Estimates, from a fitted model

For each compound: ML-estimated refractive index; ML-estimated room-temperature thermal conductivity [W/(m K)]; ML-estimated polycrystalline bulk modulus [GPa]; ML-estimated band gap E_g [eV]; ML-estimated formation enthalpy [eV/at.]
C6CoN6Rb3 is 1.54 1.63 23.8 5.1 -0.22
Br4C2CuO4 is 1.90 2.22 10.1 2.2 -0.64
As2CoO8Zn2 is 1.80 2.67 84 3.4 -1.62
Ca4Li4O20S4Si is 1.58 1.64 66 7.6 -2.52
CdF12K4Sb2 is 1.48 0.78 26.8 5.0 -2.68
Ca7Cl2F12 is 1.51 3.33 75 9.2 -4.02
AgLiO4S is 1.64 1.15 52 4.8 -1.58
Cl6H8O2Sn is 1.66 0.78 11.4 4.8 -0.90